Neural-network predictions for real and hypothetical materials (not calculations):

- Cs₆K₂BaTi₂O₉ in P1̄: ML-r²SCAN shifted to the HSE06 gap predicted energy difference ΔE (absorption onset minus band gap) 0.53 eV
- Mn₃BeS₄ in R3̄: ML-r²SCAN+rVV10 shifted to the HSE06 gap predicted energy difference ΔE (absorption onset minus band gap) 0.17 eV
- Ta₂O₅ (tantala) in C2/c: ML-r²SCAN shifted to the HSE06 gap predicted energy difference ΔE (absorption onset minus band gap) 0.25 eV
- La₁₅Mn₃Fe₂Re₉O₅₁ in P1̄: ML-r²SCAN+U shifted to the HSE06 gap predicted energy difference ΔE (absorption onset minus band gap) 0.13 eV